Estimates, from a fitted model

For each compound: ML-estimated hardness H [GPa]; ML-estimated bulk modulus [GPa]; ML-estimated volume per atom [Å³]
Nd2TiSnN2: 5.4 110 18.20
Ca₀.₉₅Cu₀.₀₅MoO₄ (space group I4₁/a): 3.97 80 12.96
Fe₂Ge: 4.77 150 12.34
Si₀.₁₀₂Ti₀.₉₁₈S₂ (space group P3̄m1): 1.89 47 19.23
Sc₂Rh₃STe: 5.4 120 17.56
Mg₀.₇Ni₀.₃: 3.49 62 17.70
Ni₃Te₄: 2.50 67 20.5
B₀.₉₅Ga₀.₀₅N: 32.8 210 8.14
Ti₂.₆₆Ni₀.₇₅Cu₄.₂₅B₂: 10.9 180 11.56
Ta₄MnC₃: 11.5 270 12.25
Pt₀.₈₉Au₀.₁₁: 1.28 270 15.16
Co₄Pt₃: 2.50 230 12.95
ZnCoPd: 3.39 150 13.31
VFe₂: 11.3 200 11.98
YBaCo₃.₉Fe₀.₁O₇: 6.9 110 13.56
Na3Mg2F7: 2.14 63 11.75
Co0.67Y0.33Sn: 5.7 100 19.50
Ba₃Cd₂Br₄Cl₆: 0.61 30 29.3
KSbRbTe₃: 0.77 13 40.4
Sb2Te2Ru2O13: 8.5 100 12.70
Sr5Pd3: 1.53 33 31.7
CoGeSe: 7.3 120 15.76
AgSbPt: 2.55 130 18.90
Ti0.8W0.2C: 33.5 270 10.31